Estimates for ideal, clean interfaces

formula & functional & work of separation (WoS) [J m⁻²] \\
\hline
Y$_{4}$C$_{5}$(110) covered by Pd$_{7}$Se$_{4}$(010) & ML-r2SCAN+rVV10 & 2.53 \\